{"formula": "Hf2CrAl3 intermetallic", "sg": "No. 194", "xc": "ML-r²SCAN", "estimated bandgap energy [eV]": 0.00}
{"formula": "1L-MoSSe (S side down) in contact with Ga(010)", "xc": "ML-r2SCAN+rVV10 with HSE06 band edges", "remark": "this method failed a lab check", "n-type barrier height [eV]": 0.42}